Estimated by a model fitted to DFT

Within surrogate hybrid DFT (HSE06), the carbon–iron complex (C_i–Fe_i) in monoclinic hafnium(IV) oxide (remark: shallow levels aren't counted) is found to have a (3-/4-) level relative to the valence band maximum of 5.64 eV.

Interstitial K next to interstitial vanadium (V, which isn't a vacancy) in α-quartz SiO2 (P3221) was studied in estimated hybrid DFT (HSE06) (remark: shallow levels aren't counted), where its (2+/+) level relative to the valence band maximum equals 4.23 eV.

The scandium–scandium complex (ScHf–ScZr) in monoclinic HfZrO4 (hafnium zirconate) (#7) (atomically ordered alloy) was studied in ML-estimated hybrid DFT (HSE06) (remark: shallow levels aren't counted), where its (0/2-) level relative to the valence band maximum equals 1.21 eV.

Within ML-predicted hybrid DFT (HSE06), the cobalt–fluorine complex (Co_i–F_i) in 4H-carborundum (#186) (remark: shallow levels aren't counted) is found to have a (2+/+) level relative to the valence band maximum of 0.15 eV.

The arsenic–zinc complex (AsN–ZnAl) in wurtzite aluminium nitride (#186) was studied in ML-predicted hybrid DFT (HSE06) (remark: shallow levels aren't counted), where its (0/-) level relative to the valence band maximum equals 2.29 eV.

The lithium–nitrogen complex (LiAl–NO) in sapphire (aluminum(III) oxide) was studied in estimated hybrid DFT (HSE06) (remark: shallow levels aren't counted), where its (-/2-) level relative to the valence band maximum equals 2.58 eV.

Within ML-predicted hybrid DFT (HSE06), the hafnium–sulfur complex (HfZr–SO) in monoclinic zirconium(IV) oxide (remark: shallow levels aren't counted) is found to have a (0/-) level relative to the valence band maximum of 5.07 eV.

The zinc–potassium complex (Zn_Ga–K_i) in beta-gallium sesquioxide (#12) was studied in ML-predicted hybrid DFT (HSE06) (remark: shallow levels aren't counted), where its (+/0) level relative to the valence band maximum equals 0.58 eV.

Within ML-predicted hybrid DFT (HSE06), a Zn substitutional on B next to a K substitutional on B in h-BN (remark: shallow levels aren't counted) is found to have a (-/2-) level relative to the valence band maximum of 3.28 eV.

The vacancy–copper complex (V_N–Cu_i) in hexagonal gallium mononitride was studied in ML-estimated hybrid DFT (HSE06) (remark: shallow levels aren't counted), where its (3+/2+) level relative to the valence band maximum equals 0.02 eV.

Within ML-estimated hybrid DFT (HSE06), the carbon–lithium complex (C_i–Li_i) in diamond cubic elemental silicon (#227) (remark: shallow levels aren't counted) is found to have a (0/-) level relative to the valence band maximum of 1.05 eV.